The numbers that follow are not calculations or measurements: all are machine-learned estimates of what the specified method would give. Some random noise has been added.

For the best-site segregation energy for an interface between Cr (bcc) and Ge(111) containing a single manganese interstitial (remark: an idealized interface), the ML-DFT-r2SCAN value is -2.9 eV.
Applied to substitutional carbon on the Si site at an interface site in the V₃Ge (relaxed from COD 1538974)/Si(111) stack (remark: an idealized interface), ML-DFT-r2SCAN gives the segregation energy (energy change on moving the dopant from inside the semiconductor to its most stable interface site) as -1.4 eV.
In the case of arsenic on a host lattice site at the interface between Ti₅Si₃ and Ge(001) (remark: an idealized interface), the segregation energy (minimum dopant energy over interface sites minus its energy within the semiconductor) from ML-DFT-r2SCAN is -2.0 eV.
Within ML-DFT-r2SCAN, the interfacial dopant segregation energy for substitutional sulfur on the Si site placed at the Ba-on-SiGe(110) interface (remark: an idealized interface) comes to -3.8 eV.
The ML-DFT-r2SCAN functional places the segregation energy per dopant atom for the GdSi (FeB type)/Ge(110) interface with a single tellurium atom replacing Ge (remark: an idealized interface) at about -3.4 eV.
Within ML-DFT-r2SCAN, the segregation energy (minimum dopant energy over interface sites minus its energy within the semiconductor) for a substitutional nitrogen atom at the Si(110) face beneath a layer of Zn (remark: an idealized interface) comes to -1.86 eV.
Modelling a single carbon interstitial where PtGe meets Si(001) (remark: an idealized interface) with ML-DFT-r2SCAN, one finds that the segregation energy (dopant energy at the best interface site minus that inside the semiconductor) is -2.7 eV.
The entry for one boron atom in an interstitial position at the V/SiGe(110) interface (remark: an idealized interface) records the ML-DFT-r2SCAN segregation energy as -3.4 eV.
Evaluating the segregation energy (negative when the best interface site is more stable than a site inside the semiconductor) for zinc on a host lattice site at the boundary between Ge(110) and a film of Er₃Si₅ (AlB2 type with ordered vacancies) (remark: an idealized interface) with ML-DFT-r2SCAN gives about -0.77 eV.
What does ML-DFT-r2SCAN give for the interfacial dopant segregation energy of a single sodium interstitial placed at the Zr₂Si-on-Ge(001) interface (remark: an idealized interface)? -1.3 eV.
System: an extra chromium atom between lattice sites at the Si(001) face beneath a layer of LaGa₂ (relaxed from COD 8101139) (remark: an idealized interface); functional: ML-DFT-r2SCAN; segregation energy (minimum dopant energy over interface sites minus its energy within the semiconductor): about -1.5 eV.
ML-DFT-r2SCAN puts the interfacial segregation energy for a-Sc₀.₆La₀.₄O₁.₅ on Si(001) with an extra nitrogen atom between lattice sites at the interface (remark: an idealized interface; a learned potential made the glass) at -1.03 eV.
For an extra gold atom between lattice sites where Ag₃Sn meets Si(001) (remark: an idealized interface), ML-DFT-r2SCAN gives the bulk-to-interface transfer energy (dopant energy at the best interface site minus that in the semiconductor) as -2.5 eV.
We consider one palladium atom in an interstitial position where RhSi meets Si(001) (remark: an idealized interface), for which the ML-DFT-r2SCAN bulk-to-interface transfer energy (dopant energy at the best interface site minus that in the semiconductor) is -1.85 eV.
Applied to the Zr₅Ge₃ (Mn5Si3 type)/Si(001) interface with interstitial zirconium (remark: an idealized interface), ML-DFT-r2SCAN gives the bulk-to-interface segregation energy as -3.84 eV.
